{"formula": "3C-SiC(110)–IrGe interface", "xc": "ML-r²SCAN", "energy per unit interface area [J m⁻²]": 1.59}